Estimates, from a fitted model

# ML-estimated bandgap [eV]
Al2SiPbSe6, 2.29
Cr2SeBr2, 1.92
Sr3CaS4O12, 5.64
Cd0.98Hg0.02Te, 1.37
NaCdP, 1.07
Ge0.1Pb0.9Se0.67S0.33, 0.33
Cs0.71Rb0.29PbI3, 1.91
Sr3Er0.0498Sb0.9453Bi0.995Te0.01, 0.77
TaS2F, 1.57
Cs2AgBiBr0.91I5.09, 1.98
Na0.4W0.95Re0.05O3, 2.56
R3 BaIn2SiSe6, 2.35
Sm0.15Dy2.85GaS6, 2.71
LiAs0.9Te0.1H2O4, 5.05
I222 SrAg2SnS4, 1.63
ZnY2Se4, 1.81